Estimates from a network trained on simulations:

wolframite-type nickel tungstate (010) covered by cubic titanium nitride (100) was studied in ML-r2SCAN+rVV10 (remark: this method failed a lab check), where its work of separation equals 1.33 J/m^2.

Within ML-r2SCAN+rVV10, cubic ruthenium disulfide (100) covered by cubic Cu₃VS₄(110) (remark: this method failed a lab check) is found to have a work of separation of 1.10 J/m^2.

hexagonal titanium monoselenide (10-10) covered by tetragonal Zr₃Ge(110) was studied in ML-r2SCAN+rVV10 (remark: this method failed a lab check), where its work of separation equals 2.60 J/m^2.

Within ML-r2SCAN+rVV10, tetragonal InPS₄(100) covered by monoclinic lanthanum niobate (110) (remark: this method failed a lab check) is found to have a work of separation of 0.34 J/m^2.